Estimates, from a fitted model

# ML-estimated bandgap [electron-volts]; ML-estimated shear modulus [GPa]; ML-estimated atomic volume [Å³ per atom]; ML-estimated Debye characteristic temperature [K]
SrTl3SnSbSe6, 1.26 14 29.0 150
Cs2Cd0.21Hg5.79S7, 1.64 13 27.6 150
B0.98Ga0.02N, 5.89 220 7.52 1400
Sn0.92Sb0.08O2, 3.94 100 11.90 530
Nd2ErTm3S9, 2.15 36 22.7 280
Zn2TiSe4, 1.34 19 23.5 230
CuIn0.99Ga0.01Se2, 1.02 22 24.3 220
Cu2O7P0.03V1.97, 2.15 30 12.80 380